ML-r2SCAN+rVV10 predicts that Cr(110)/HfSiO4(100) (remark: this method failed a lab check) has a work of separation of 1.5 J/m².

ML-r2SCAN predicts that Be2Sr3I3F7 (P42/nmc, #137) (for T = 300 K) has an isotopically pure lattice thermal conductivity of 1.4 W/(m K).

ML-r2SCAN+rVV10 predicts that the (0001) surface of Bi2NiF12 (R-3) has an ionization energy of 9.9 eV.

ML-HSE06 + spin-orbit coupling gives the interface of Al0.75In0.25As with In0.1875Al0.75Ga0.0625As, pseudomorphic on GaAs(001) (remark: this method failed a lab check) an electron barrier from the first layer into the second of 0.0 eV.

ML-r2SCAN+rVV10 predicts that amorphous Ti69Pb31 oxide (remark: a learned potential made the glass) has a formation energy of -2.9 eV/atom.

ML-r2SCAN gives Cd4Pt4K3 (I-43m, #217) a plasma frequency of 2.8 eV.

ML-r2SCAN+rVV10 predicts that Sr6GeN2(3 1 -1) surface (C2/m, #12) has a surface energy of 0.6 J/m2.

ML-r2SCAN gives aluminum in palladium at 900 K a free energy of segregation to grain boundaries of -0.2 eV.

ML-r2SCAN with HSE06 band edges gives GaN(000-1) with a Mo overlayer (remark: this method failed a lab check) an electron barrier of 1.1 eV.

ML-r2SCAN predicts that Fe–Al–Hf metallic glass (55 at.% Fe, 30 at.% Al and 15 at.% Hf) (remark: a learned potential made the glass) has a formation energy of -0.1 eV/atom.

ML-r2SCAN gives amorphous silicon-nitrogen (46 at.% Si and 54 at.% N, 2.551 g/cm3) (remark: a learned potential made the glass) a static dielectric constant of 8.

ML-r2SCAN gives the Fe–Ti antisite pair in CuFe2Ti (P4/mmm, #123) (charge: 0) an energy to exchange two nearby atoms of 0.3 eV.

ML-r2SCAN predicts that Y2Mg3P4 (R-3m) (at 300 K) has an isotopically pure lattice thermal conductivity of 7 W/(m K).

ML-r2SCAN predicts that Sc2MgIr4Ga3 (P-4m2) has an energy of formation of -0.7 eV/atom.

ML-HSE06 predicts that BaY2FeNb4 (Cmcm) has an estimated band gap of 0.0 eV.

an ML model of a learned potential predicts that amorphous Si48La30Al22 oxynitride with 22% N has a density of 4.0 g/cm³.